Approximate values: calculated results with some random noise added.

Q: What is the approximate HSE binding energy for neutral defects (positive if bound) for a pair made of Si on the Y site and Ca on the Y site in cubic Y₂O₃? A: about 4.7 eV.
The predicted binding energy for neutral defects (positive if bound) for As on N's site next to interstitial F in wurtzite GaN (P63mc) (remark: As_N–F_i can rearrange into a lower defect; F_i can rearrange into a lower defect), using approximate HSE, is about 0.76 eV.
According to approximate HSE, the binding energy for neutral defects (positive if bound) for a pair made of Zr on the Si site and F on the O site in α-quartz SiO₂ (remark: the host may rearrange around F_O(0)) equals 0.6 eV.
This section concerns a pair made of an Al monovacancy and B on the Al site in AlN (remark: B_Al–v_Al can rearrange into a lower defect; v_Al can rearrange into a lower defect), whose binding energy for neutral defects (positive if bound) in approximate HSE is about 0.75 eV.
If approximate HSE is used for a pair made of an interstitial Li atom and a substitutional B dopant in Ge, the resulting binding energy for neutral defects (positive if bound) is 0.51 eV.
Approximate HSE predicts the binding energy for neutral defects (positive if bound) for a pair made of Nb on the Ti site and Mg on the Ti site in antiferrodistortive SrTiO₃ (remark: sensitive to the host's soft mode; the perfect host can distort, which the reference lacks; the host may rearrange around Mg_Ti(0)) to be 2.5 eV.
For a pair made of an interstitial H atom and a substitutional P dopant in Si, approximate HSE gives the binding energy for neutral defects (positive if bound) as about 1.83 eV.
If approximate HSE is used for a pair made of an interstitial H atom and Al on the Zr site in monoclinic ordered Hf₀.₅Zr₀.₅O₂ (Pc, No. 7, an ordered alloy), the resulting binding energy for neutral defects (positive if bound) is 4.8 eV.
The approximate HSE functional places the binding energy for neutral defects (positive if bound) for a pair made of C on the As site and Be on the Ga site in CuAu-type In₀.₅Ga₀.₅As (an ordered alloy) at about -0.8 eV.
For reference, the approximate HSE binding energy for neutral defects (positive if bound) for Cu on Zn's site next to In on Zn's site in wurtzite ZnO (P63mc) is 0.9 eV.
For the binding energy for neutral defects (positive if bound) for a pair made of an interstitial Cr atom and a substitutional Ga dopant in Si, the approximate HSE value is 1.5 eV.
With exchange and correlation described by approximate HSE, the binding energy for neutral defects (positive if bound) for a pair made of Si on the Hf site and Sc on the Hf site in orthorhombic HfO₂ (Pca2₁, No. 29) is about 0.56 eV.
We report the approximate HSE binding energy for neutral defects (positive if bound) for a pair made of an O monovacancy and Ti on the Ga site in beta-Ga₂O₃ as 0.23 eV.
Approximate HSE binding energy for neutral defects (positive if bound) for a pair made of F on the O site and F on the O site in tetragonal SrTiO₃ (I4/mcm, No. 140) (remark: sensitive to the host's soft mode; the perfect host can distort, which the reference lacks): about 0.07 eV.
